| crystal | symmetry | functional | ΔE<sub>f</sub> [eV per atom] |
|---|---|---|---|
| orthorhombic cesium nickel sulfide (Cs<sub>2</sub>NiS<sub>2</sub>) | No. 65 | ML-r2SCAN+rVV10 | -1.0 |
| monoclinic Hf<sub>2</sub>SnGeO<sub>6</sub> | No. 14 | ML-r2SCAN+rVV10 | -2.8 |